The following values are all machine-learning estimates of the named functional's results, rather than calculations or measurements. Some random noise has been added.

Modelling the S interstitial at an interface site in the hafnium nitride (rock salt)/silicon(110) stack (remark: an idealized interface) with surrogate r²SCAN, one finds that the best-site segregation energy (interface minus semiconductor interior) is about -3.5 eV.
Modelling one Sc atom in an interstitial position at the interface between erbium (hcp) and silicon(001) (remark: an idealized interface) with surrogate r²SCAN, one finds that the segregation energy (energy change on moving the dopant from inside the semiconductor to its most stable interface site) is -1.5 eV.
For a system consisting of the thulium (hcp)/SiGe(001) heterointerface hosting a single Ag interstitial (remark: an idealized interface), the surrogate r²SCAN dopant segregation energy is about -2.1 eV.
The segregation energy (final minus initial energy as the dopant leaves the semiconductor interior for the best interface site) for a single Mo interstitial sitting between the tungsten film and the SiGe(110) surface (remark: an idealized interface), according to surrogate r²SCAN, is -2.8 eV.
Within the surrogate r²SCAN approximation, the segregation energy (negative when the best interface site is more stable than a site inside the semiconductor) for one N atom in place of a host Ge atom located at the germanium(110)/Ni3Sn4 (relaxed from COD 2106093) boundary (remark: an idealized interface) takes the value -0.6 eV.
With surrogate r²SCAN, the interface segregation energy (referenced to the dopant inside the semiconductor, negative if the best interface site attracts it) for a single Te atom replacing Ge at the interface of ruthenium (hcp) on germanium(111) (remark: an idealized interface) is -1.99 eV.
Within surrogate r²SCAN, the energy of segregation (dopant at the optimal interface site minus dopant in the semiconductor) for interstitial Sc at the interface that silicon(001) forms with niobium monoboride (remark: an idealized interface) comes to about -3.1 eV.
The segregation energy per dopant atom for Ru at an interstitial site placed at the amorphous Zr0.6Tm0.4O1.54N0.17-on-silicon(001) interface (remark: an idealized interface; a learned potential made the glass), according to surrogate r²SCAN, is -1.5 eV.
The surrogate r²SCAN value of the dopant segregation energy for the Zn_Si substitutional defect at the buried interface of PdGa5-covered silicon(110) (remark: an idealized interface) is about -1.7 eV.
Surrogate r²SCAN | an interface between iridium (fcc) and SiGe(110) containing As on a host lattice site (remark: an idealized interface) | solute segregation energy (energy with the dopant at its preferred interface site less that with it in the semiconductor) | -0.97 eV
The value we adopt for the surrogate r²SCAN bulk-to-interface segregation energy of a substitutional Mg atom at the interface of silicon(001) with an overlayer of amorphous Y0.8Sr0.2O1.4 (remark: an idealized interface; a learned potential made the glass) is -1.3 eV.
Result for Ga substituting for Si where Sr5Ge3 meets SiGe(001) (remark: an idealized interface), surrogate r²SCAN level, energy of segregation (dopant at the optimal interface site minus dopant in the semiconductor): -0.6 eV.
For reference, the surrogate r²SCAN interfacial segregation energy (energy at the preferred interface site, taking the semiconductor interior as zero) for erbium monosilicide (CrB type) on silicon(110) with the Be_Si substitutional defect at the interface (remark: an idealized interface) is about -1.7 eV.
